Estimates from a network trained on simulations (not simulated directly)

## LuSc3V4O16 (Cmcm)
ML-PBE0 results
estimated least direct gap: 5.16 eV

## cubic Sc3CrO6 (No. 206)
ML-r2SCAN+U+rVV10 results
estimated least direct gap: 3.09 eV

## H26AuC24N9O2 (I-4m2)
ML-HSE06 hybrid DFT results
estimated least direct gap: 4.50 eV

## orthorhombic Fr2PdSe2 (No. 71)
ML-r2SCAN+rVV10 results
estimated least direct gap: 1.54 eV

## orthorhombic Sr2UN3 (No. 67)
ML-r2SCAN meta-GGA results
estimated least direct gap: 0.56 eV

## monoclinic MgTa2PO6 (No. 14)
ML-r2SCAN+U results
estimated least direct gap: 1.43 eV

## orthorhombic Ca9Mg3Al4As12 (No. 65)
ML-HSE06 hybrid DFT results
estimated least direct gap: 1.52 eV

## tetragonal Ag2NbPAs4 (No. 82)
ML-GW (G0W0 from r2SCAN) results
estimated least direct gap: 1.14 eV

## orthorhombic MgNiO2 (No. 62)
ML-r2SCAN+U results
estimated least direct gap: 3.76 eV

## tetragonal Y7P3O6 (No. 123)
ML-HSE06 hybrid DFT results
estimated least direct gap: 1.14 eV

## hexagonal AuCN (No. 186)
ML-r2SCAN meta-GGA results
estimated least direct gap: 1.44 eV

## orthorhombic Hf2ON2 (No. 70)
ML-r2SCAN meta-GGA results
estimated least direct gap: 2.20 eV

## monoclinic GdY3Fe4O12 (No. 6)
ML-r2SCAN+U results
estimated least direct gap: 2.59 eV

## tetragonal RbYTe4 (No. 125)
ML-r2SCAN+rVV10 results
estimated least direct gap: 1.26 eV

## monoclinic Cs11Zr10Sc12Cl9O30 (No. 8)
ML-r2SCAN+rVV10 results
estimated least direct gap: 0.58 eV

## monoclinic Sr9Ca6Te5I3Br30Cl2 (No. 15)
ML-r2SCAN+rVV10 results
estimated least direct gap: 0.65 eV